Output of a DFT surrogate for real and hypothetical materials (not first-principles results).

1. ZrO2-terminated cubic perovskite-type BaZrO3(001)–Fe(110) interface: ML-r2SCAN+rVV10 with HSE06 band edges electron barrier height 1.34 eV
2. scheelite-type SrMoO4(001)–Ir(111) interface: ML-r2SCAN+rVV10 with HSE06 band edges electron barrier height 1.37 eV
3. Os(0001) on TiO2(110) (brookite structure): ML-r2SCAN+rVV10 with HSE06 band edges electron barrier height 0.59 eV
4. bixbyite-type Y2O3(110)–Au(111) interface: ML-r2SCAN+rVV10 with HSE06 band edges electron barrier height 3.31 eV